{"formula": "ZrTa3Ti3NbO18", "sg": "P-1", "xc": "ML-r2SCAN+U+rVV10", "heat of formation [eV atom⁻¹]": -3.25}
{"formula": "Sc6Ir7Al8Pd8", "sg": "Fm-3m", "xc": "ML-DFT-r2SCAN", "heat of formation [eV atom⁻¹]": -1.00}
{"formula": "K2Zn3SiAs4", "sg": "Ibam", "xc": "ML-r2SCAN+rVV10", "remark": "without LO-TO splitting", "maximum zone-center phonon frequency (no LO-TO splitting) [cm^-1]": 382}
{"formula": "Au(110)–monolayer α-In2Se3 (octahedral In down) interface", "xc": "ML-r2SCAN+rVV10", "rigid work of separation [J/m2]": 0.87}
{"formula": "C14H12ReNS", "sg": "Pc", "xc": "ML-DFT-HSE06", "estimated band gap [eV]": 3.33}
{"formula": "a-TiZrOx (Ti:Zr = 57:43)", "xc": "ML-r2SCAN+rVV10", "remark": "a learned potential made the glass", "density [g/cm^3]": 4.66}
{"formula": "SnTeS3", "sg": "Pna21", "xc": "ML-r2SCAN and r2SCAN+rVV10", "clamped-ion dielectric permittivity ε(∞)": 9.7}
{"formula": "a-Si0.33Y0.34Mg0.24Al0.09O1.55", "xc": "ML-DFT-r2SCAN", "remark": "a learned potential made the glass", "ΔE_form [eV atom⁻¹]": -3.27}
{"formula": "GaN(0001) contacted by Ta", "xc": "ML-DFT-r2SCAN", "specific interface energy γi [J/m2]": -0.56}
{"formula": "Li2Cu(AsO3)4", "sg": "P21/c", "case": "lithium diffusing interstitially, ion charge: 1, path: the easiest", "xc": "ML-r2SCAN on a learned potential's paths", "migration barrier Em [eV]": 0.59}
{"formula": "CsAgTe", "sg": "P63/mmc", "case": "Cs_Te", "xc": "ML-r2SCAN+rVV10 with HSE06 band edges", "remark": "further charges may be stable", "E(0/-1) - E_VBM [eV]": 0.84}
{"formula": "amorphous Ga2Si2O7 on monolayer WSe2", "xc": "ML-r2SCAN with hybrid band edges", "remark": "a learned potential made the glass; this method failed a lab check", "CBO (insulator − the semiconductor) [eV]": 0.38}
{"formula": "MgAg2O6", "sg": "P42/mnm", "case": "(110) surface, from the bulk band edges", "xc": "ML-DFT-HSE06", "ionization potential (IP) [eV]": 7.89}
{"formula": "CaB2C2", "sg": "I4/mcm", "xc": "ML-DFT-r2SCAN", "rigidity modulus [GPa]": 99}
{"formula": "(10-11) Ti3Ga surface", "sg": "P63/mmc", "xc": "ML-DFT-r2SCAN", "vacuum work function [eV]": 3.86}
{"formula": "CsCuZnF6", "sg": "P312", "xc": "ML-DFT-r2SCAN", "estimated band gap [eV]": 1.89}
{"formula": "SrMgBe5Al4Pd3", "sg": "P1", "xc": "ML-DFT-r2SCAN", "unscreened plasma frequency [eV]": 3.98}
{"formula": "LiBe2AlSe4", "sg": "I-4", "case": "(100) surface", "xc": "ML-DFT-r2SCAN", "ionization potential (IP) [eV]": 5.98}
{"formula": "TiCo2Ni", "sg": "P4/mmm", "xc": "ML-PBEsol + SOC", "electron-phonon resistivity at 300 K [uOhm cm]": 14.7}
{"formula": "AlSb(001) contacted by VNi3", "xc": "ML-r2SCAN with HSE06 band edges", "remark": "this method failed a lab check", "electron Schottky barrier [eV]": 1.05}
{"formula": "BaLa2Ni9", "sg": "R-3m", "xc": "ML-DFT-r2SCAN", "heat of formation [eV atom⁻¹]": -0.10}
{"formula": "amorphous Si75La25 oxynitride with 20% N", "xc": "ML-DFT-HSE06", "remark": "a learned potential made the glass", "estimated Eg including tail states [eV]": 4.67}
{"formula": "zinc germanium phosphide (ZnGeP2)", "sg": "I-42d", "case": "Sb_Ge", "xc": "an ML model of the study of a defect (r2SCAN, against HSE06's band edges)", "remark": "further charges may be stable", "defect formation energy at mid-gap under the most favorable growth conditions [eV]": 1.30}
{"formula": "La2NiO5", "sg": "Cccm", "xc": "ML-DFT-r2SCAN", "heat of formation [eV atom⁻¹]": -2.65}
{"formula": "Co(0001) on CaMoO4(001) (scheelite structure)", "xc": "ML-r2SCAN+rVV10", "remark": "this method failed a lab check", "ideal work of separation [J/m2]": 0.88}
{"formula": "Na3LiNp2O6", "sg": "P-1", "xc": "ML-DFT-r2SCAN", "heat of formation [eV atom⁻¹]": -2.71}
{"formula": "(110) Ni3S surface", "sg": "I-4", "xc": "ML-RPBE", "ΔE_H (RPBE) [eV]": -0.17}
{"formula": "amorphous Si69Ta19Ti12 oxynitride with 18% N", "xc": "an ML model of a learned potential", "density [g/cm^3]": 3.49}
{"formula": "a-Se0.41Si0.31S0.15Ge0.13", "xc": "ML-r2SCAN with HSE06's shift", "remark": "a learned potential made the glass; this method failed a lab check", "estimated band gap energy by the Tauc method [eV]": 1.87}
{"formula": "Ag(100)–monolayer PdSe2 interface", "xc": "ML-r2SCAN+rVV10 with HSE06 band edges", "remark": "this method failed a lab check", "electron Schottky barrier [eV]": 0.68}
{"formula": "Mg6GeO8", "sg": "Fm-3m", "case": "V_O^{0}, oxygen-rich environment", "xc": "ML-r2SCAN+U", "formation energy E_f [eV]": 6.14}
{"formula": "a-SiO2/(Y,Dy)Ox/a-HfO2 (Y:Dy = 75:25 in the interlayer)", "xc": "ML-DFT-r2SCAN", "remark": "a learned potential made the glass; this method failed a lab check; the HfO2 is largely crystalline", "change in threshold voltage [V]": -0.390}